Compound	Space group	Case	Theory	Remark	Result
rhombohedral Li3BiS3	R-3, No. 148	sulfur antisite on the lithium site (S_Li), in the growth environment that most promotes this defect	ML-r²SCAN with HSE06 band edges	further charges may be stable	defect formation energy with EF halfway between the VBM and CBM 1.5 eV
triclinic ordered Hf0.25Zr0.75O2	P1, No. 1	hydrogen interstitial defect (H_i)	an ML model of the study of a defect (r²SCAN, against HSE06's band edges)	further charges may be stable	ΔEf of the defect at midgap under optimal growth conditions for its formation 1.0 eV
rhombohedral ordered CdSe0.8Te0.2	R3m, No. 160	substitutional arsenic on the tellurium site (As_Te), in the growth environment that most promotes this defect	ML-r²SCAN with HSE06 band edges	further charges may be stable	defect formation energy with EF halfway between the VBM and CBM 0.5 eV
Sm2Se3O12	Pbcn	Nb on Se's site, in the growth that favours it most	ML-r²SCAN with HSE06 band edges	further charges may be stable	defect formation energy with EF halfway between the VBM and CBM 2.2 eV
trigonal Al2WO6	P-31m, No. 162	hydrogen interstitial defect (H_i)	an ML model of the study of a defect (r²SCAN, against HSE06's band edges, with one trapped carrier's self-interaction removed)	further charges may be stable	ΔEf of the defect at midgap under optimal growth conditions for its formation -0.1 eV
triclinic ordered Sb2Se2.25S0.75	P-1, No. 2	hydrogen interstitial defect (H_i)	an ML model of the study of a defect (r²SCAN+rVV10, against HSE06's band edges)	further charges may be stable	ΔEf of the defect at midgap under optimal growth conditions for its formation 0.9 eV
orthorhombic Ag2GeS3	Cmc2_1, No. 36	hydrogen interstitial defect (H_i)	an ML model of the study of a defect (r²SCAN, against HSE06's band edges)	further charges may be stable	ΔEf of the defect at midgap under optimal growth conditions for its formation 1.0 eV
orthorhombic ordered CdSe0.75S0.25	Pmn2_1, No. 31	vacant sulfur site (Vac_S), in the growth environment that most promotes this defect	ML-r²SCAN+rVV10 with HSE06 band edges	further charges may be stable	defect formation energy with EF halfway between the VBM and CBM 1.2 eV
triclinic Ba2BiO4	P1, No. 1	substitutional nitrogen on the oxygen site (N_O), in the growth environment that most promotes this defect	ML-r²SCAN with HSE06 band edges	further charges may be stable	defect formation energy with EF halfway between the VBM and CBM 3.9 eV
BaMgO2	Cmcm	F on O's site, in the growth that favours it most	ML-r²SCAN with HSE06 band edges	further charges may be stable	defect formation energy with EF halfway between the VBM and CBM -0.7 eV
rhombohedral ordered Mg0.2Cd0.8Te	R3m, No. 160	cadmium antisite on the tellurium site (Cd_Te), in the growth environment that most promotes this defect	ML-r²SCAN+rVV10 with HSE06 band edges	further charges may be stable	defect formation energy with EF halfway between the VBM and CBM 2.0 eV
orthorhombic Rb2CdSiO4	C222_1, No. 20	cadmium antisite on the rubidium site (Cd_Rb), in the growth environment that most promotes this defect	ML-r²SCAN with HSE06 band edges	further charges may be stable	defect formation energy with EF halfway between the VBM and CBM 0.4 eV
P-phase copper(I) tetrathiomolybdate	-	substitutional phosphorus on the sulfur site (P_S), in the growth environment that most promotes this defect	ML-r²SCAN+rVV10 with HSE06 band edges	further charges may be stable	defect formation energy with EF halfway between the VBM and CBM 2.2 eV
hexagonal Sr3Ta6Ti4O26	P-62m, No. 189	titanium antisite on the tantalum site (Ti_Ta), in the growth environment that most promotes this defect	ML-r²SCAN with HSE06 band edges	further charges may be stable	defect formation energy with EF halfway between the VBM and CBM 0.4 eV
tetragonal MgAs2	I4_122, No. 98	substitutional oxygen on the arsenic site (O_As), in the growth environment that most promotes this defect	ML-r²SCAN with HSE06 band edges	further charges may be stable	defect formation energy with EF halfway between the VBM and CBM 3.6 eV
MgBeZn2Te4	I-42m	Be vacancy, in the growth that favours it most	ML-r²SCAN+rVV10 with HSE06 band edges	further charges may be stable	defect formation energy with EF halfway between the VBM and CBM 0.3 eV